Estimated by a model fitted to DFT

Within surrogate r2SCAN+rVV10, Zr5Ge3(0001) on MgBr2(0001) (remark: this method failed a lab check: work of separation) is found to have a work of separation of 0.6 J/m².
Fm-3m Cu(100) on Fm-3m KCl(100) was studied in surrogate r2SCAN+rVV10 (remark: this method failed a lab check: work of separation), where its work of separation equals 0.4 J/m².
Within surrogate r2SCAN+rVV10, Sr3Sn2O7(100) on monoclinic Ga2O3(100) is found to have a work of separation of 0.9 J/m².
Within surrogate r2SCAN+rVV10, a film of CuAu(101) on In2O3(11−20) (corundum structure) (remark: this method failed a lab check: a work of adhesion's change between two substrates) is found to have a work of separation of 1.2 J/m².